Estimates for ideal, clean interfaces

ML-estimated r2SCAN+rVV10 gives P63/mmc Ti2AlN(0001) on P-3m1 CaCd2Sb2(0001) (remark: this method failed a lab check: work of separation) a work of separation W_sep of 2.58 J/m^2.
ML-estimated r2SCAN+rVV10 gives P-6m2 GaSe(0001) on Pmc21 InGaN2(110) [wurtzite (10-10)] a work of separation W_sep of 0.44 J/m^2.
ML-estimated r2SCAN+rVV10 gives C2/m CuAl(10-1) on P63/mmc Ti2AlC(0001) a work of separation W_sep of 3.74 J/m^2.
ML-estimated r2SCAN+rVV10 gives a L12 VRh3(100)/cubic RuAl(110) junction a work of separation W_sep of 5.06 J/m^2.
ML-estimated r2SCAN+rVV10 predicts that a cubic Ir(111)/L12 CuAu3(111) junction has a work of separation W_sep of 3.31 J/m^2.
ML-estimated r2SCAN+rVV10 predicts that a perovskite YScO3(100)/orthorhombic CaTiO3(100) junction has a work of separation W_sep of 2.99 J/m^2.
ML-estimated r2SCAN+rVV10 predicts that P6/mmm NbAu2(10-10) on Pm-3m ScPt3(110) has a work of separation W_sep of 4.89 J/m^2.
ML-estimated r2SCAN+rVV10 predicts that a cubic BP(110)/orthorhombic Ca3GeO(121) junction has a work of separation W_sep of 1.18 J/m^2.
ML-estimated r2SCAN+rVV10 predicts that P-3m1 Co2AlSi2(0001) on P41212 Ti5Si4(100) has a work of separation W_sep of 3.5 J/m^2.
ML-estimated r2SCAN+rVV10 predicts that an orthorhombic InI(010)/PuBr3-type DyCl3(021) junction has a work of separation W_sep of 0.31 J/m^2.
ML-estimated r2SCAN+rVV10 gives a β-PbF2(111)/rhombohedral RbYS2(0001) junction a work of separation W_sep of 0.25 J/m^2.
ML-estimated r2SCAN+rVV10 predicts that a cubic Rb2O(100)/rhombohedral NaHF2(01-12) junction has a work of separation W_sep of 0.22 J/m^2.